# ML estimates for real and hypothetical materials (not first-principles results)

P63/mmc BN (0001) grown on Fm-3m SnTe (110) by ML-r2SCAN+rVV10 with HSE06 band edges => VBM of BN relative to SnTe -2.5 eV
Ru6Ag3Ga8MnTi [R3m] by ML-r2SCAN, quasi-harmonic to first order => mean linear thermal expansion coefficient at 300 K from r2SCAN 12 ppm/K
Fm-3m BaS(100) on I-42d CuInS2(101) by ML-r2SCAN+rVV10 with HSE06 band edges => VBM of BaS relative to CuInS2 -0.6 eV
junction between InxGa1−xAs (x = 0.375) and CdS1−xSex (x = 0.1875), pseudomorphic on InP(110) by ML-HSE06 + spin-orbit coupling (remark: this method failed a lab check) => VBM of In0.375Ga0.625As relative to CdS0.8125Se0.1875 1.3 eV